glassy silicon scandium oxide (Si₀.₆₄Sc₀.₃₆O₁.₈₂) / ML-r2SCAN+rVV10 (remark: a learned potential made the glass) / formation energy: -3.22 eV/atom
glassy Si₀.₁₃₈C₀.₇₅₅N₀.₁₀₆:H (6 at.% H, density 2.512 g/cm³) / ML-r2SCAN+rVV10 (remark: a learned potential made the glass) / formation energy: 0.29 eV/atom
melt-quenched amorphous Fe-B-P-Co (8 at.% B, 6 at.% P and 5 at.% Co, balance Fe) / ML-r2SCAN (remark: a learned potential made the glass) / formation energy: 0.02 eV/atom
amorphous Ag59C41 oxynitride with 50% N / ML-r2SCAN+rVV10 (remark: a learned potential made the glass) / formation energy: -0.58 eV/atom
melt-quenched amorphous Ni-W-Al-B (18 at.% W, 18 at.% Al and 18 at.% B, balance Ni) / ML-r2SCAN (remark: a learned potential made the glass) / formation energy: -0.14 eV/atom
glassy Cr-C-B (38 at.% C and 4 at.% B, balance Cr, density 2.329 g/cm³) / ML-r2SCAN+rVV10 (remark: a learned potential made the glass) / formation energy: 0.42 eV/atom
amorphous Si67Ta15Sr13Al5 oxide / ML-r2SCAN+rVV10 (remark: a learned potential made the glass) / formation energy: -3.04 eV/atom
amorphous Si48C37Al15 oxide / ML-r2SCAN+rVV10 (remark: a learned potential made the glass) / formation energy: -2.73 eV/atom
amorphous Y45Nb29Zr26 oxide / ML-r2SCAN+rVV10 (remark: a learned potential made the glass) / formation energy: -3.53 eV/atom
glassy Te-Sn-Sb (16 at.% Sn and 8 at.% Sb, balance Te) / ML-r2SCAN+rVV10 (remark: a learned potential made the glass) / formation energy: 0.01 eV/atom
glassy lanthanum germanium hafnium aluminum oxide (La₀.₄₃Ge₀.₂₇Hf₀.₂₄Al₀.₀₆O₁.₇₅₅) / ML-r2SCAN+rVV10 (remark: a learned potential made the glass) / formation energy: -3.20 eV/atom
glassy Te-Si-S (13 at.% Si and 10 at.% S, balance Te) / ML-r2SCAN+rVV10 (remark: a learned potential made the glass) / formation energy: -0.01 eV/atom
amorphous Si66Al23W11 oxide / ML-r2SCAN+rVV10 (remark: a learned potential made the glass) / formation energy: -2.87 eV/atom
glassy Si₂₁.₁Al₁₅.₃Ca₂.₇O₄₆.₉N₁₄ / ML-r2SCAN+rVV10 (remark: a learned potential made the glass) / formation energy: -2.60 eV/atom
amorphous Co83Zr7B5Cr5 / ML-r2SCAN (remark: a learned potential made the glass) / formation energy: 0.08 eV/atom
amorphous Sn49Ga27Zn24 oxide / ML-r2SCAN+rVV10 (remark: a learned potential made the glass) / formation energy: -1.78 eV/atom
glassy Zn-Te-Se (44 at.% Te and 9 at.% Se, balance Zn) / ML-r2SCAN+rVV10 (remark: a learned potential made the glass) / formation energy: -0.47 eV/atom
glassy Te-Ge-Se (21 at.% Ge and 21 at.% Se, balance Te) / ML-r2SCAN+rVV10 (remark: a learned potential made the glass) / formation energy: 0.00 eV/atom
amorphous Si69La31 oxynitride with 36% N / ML-r2SCAN+rVV10 (remark: a learned potential made the glass) / formation energy: -2.53 eV/atom
glassy silicon boron phosphorus oxide (Si₀.₅₅B₀.₂₃P₀.₂₂O₁.₉₉₅) / ML-r2SCAN+rVV10 (remark: a learned potential made the glass) / formation energy: -2.70 eV/atom
melt-quenched amorphous Ta₃B / ML-r2SCAN (remark: a learned potential made the glass) / formation energy: -0.13 eV/atom
glassy titanium zirconium aluminum germanium oxide (Ti₀.₆₄Zr₀.₁₅Al₀.₁₂Ge₀.₀₉O₁.₉₄) / ML-r2SCAN+rVV10 (remark: a learned potential made the glass) / formation energy: -3.20 eV/atom
amorphous Ga29Al7Ta64 / ML-r2SCAN+rVV10 (remark: a learned potential made the glass) / formation energy: -0.05 eV/atom
amorphous Fe73Nb10Co10B7 / ML-r2SCAN (remark: a learned potential made the glass) / formation energy: 0.10 eV/atom
glassy Si-La-Mg-K-O (cation ratio Si:La:Mg:K = 76:14:6:4) / ML-r2SCAN+rVV10 (remark: a learned potential made the glass) / formation energy: -3.09 eV/atom
melt-quenched amorphous Fe-Co-Zr (16 at.% Co and 9 at.% Zr, balance Fe) / ML-r2SCAN (remark: a learned potential made the glass) / formation energy: 0.06 eV/atom
glassy La-Hf-O (cation ratio La:Hf = 87:13) / ML-r2SCAN+rVV10 (remark: a learned potential made the glass) / formation energy: -3.70 eV/atom
glassy Ga-N (35 at.% N, balance Ga, density 2.184 g/cm³) / ML-r2SCAN+rVV10 (remark: a learned potential made the glass) / formation energy: -0.19 eV/atom
amorphous Si68B32 oxynitride with 11% N / ML-r2SCAN+rVV10 (remark: a learned potential made the glass) / formation energy: -2.59 eV/atom
amorphous Ba62Hf38 oxide / ML-r2SCAN+rVV10 (remark: a learned potential made the glass) / formation energy: -3.36 eV/atom
glassy Te-S-Ga-Ge (25 at.% S, 17 at.% Ga and 17 at.% Ge, balance Te) / ML-r2SCAN+rVV10 (remark: a learned potential made the glass) / formation energy: -0.25 eV/atom
glassy IGTO (Sn:Ga:In = 60:30:10) / ML-r2SCAN+rVV10 (remark: a learned potential made the glass) / formation energy: -1.82 eV/atom